formula & space group & functional & incompressibility [GPa] \\
\hline
trigonal Ba$_{4}$SnGe$_{3}$C$_{6}$ & P$\bar{3}$1m & ML-r2SCAN & 65 \\